Approximate values: calculated results with some random noise added.

The value we adopt for the approximate HSE06 top of the highest hop in which the guest moves of In migration by the vacancy mechanism in Al2O3 (R-3c, corundum, on Al's site, paired with a vacancy of Al, charge -3) is about 2.00 eV.
Approximate HSE06 predicts the binding energy (positive if they attract) (between neutral defects) for Mn_Ga-As_N in hexagonal GaN to be 1.38 eV.
With the approximate HSE06 functional, the migration barrier (in all three dimensions) for interstitial molybdenum (Mo_i) diffusion in zinc-blende GaAs (neutral charge state) (remark: If the spin changes on the way, to 4 unpaired electrons, the barrier in r2SCAN could be as low as 1.26 eV; If the spin changes on the way, to 4 unpaired electrons, the barrier in HSE06 could be as low as 1.27 eV; If the spin changes on the way, to 2 unpaired electrons, the barrier in r2SCAN in the smaller cell could be as low as 1.69 eV) works out to 2.2 eV.
Going by approximate HSE06, the metastable transition level below conduction band (0/-1) for Si_Hf-C_O in monoclinic HfO2 should be about 2.25 eV.
